## Fm-3m YN(100) on P63/mmc Zr2N2S(10-10)
ML-r²SCAN+rVV10 with HSE06 band edges results
VBO (YN − Zr2N2S): 0.6 eV

## CsF(100)/tetragonal ZrO2(101) interface
ML-r²SCAN+rVV10 with HSE06 band edges results
VBO (CsF − ZrO2): -0.3 eV